β-Al1.5In0.5O3/β-Al0.75Ga1.25O3 on β-Al0.25In0.25Ga1.5O3(001) was studied in an ML model of a dielectric-dependent hybrid + SOC (remark: this method failed a lab check), where its hole barrier from the first layer into the second equals -0.25 eV.
Within an ML model of a dielectric-dependent hybrid + SOC, K0.5Na0.5TaO3/LaYO3, (001) orientation, at the in-plane lattice constant of GdScO3 (remark: this method failed a lab check) is found to have a hole barrier from the first layer into the second of -0.09 eV.